Surrogate-model predictions

a-S-Si-Se-Ga (33 at.% Si, 8 at.% Se and 7 at.% Ga, balance S) by an ML model of a learned potential → density 2.12 g/cm³